Surrogate-model predictions for materials that may not exist (not calculations).

[ML-r²SCAN] C2CuO6Sr in R-3c (remark: without LO-TO splitting): highest phonon wavenumber at q = 0 (without LO–TO splitting) = 1474 cm-1
[ML-r²SCAN] CGeNb3 in Pm-3m (remark: without LO-TO splitting): highest phonon wavenumber at q = 0 (without LO–TO splitting) = 604 cm-1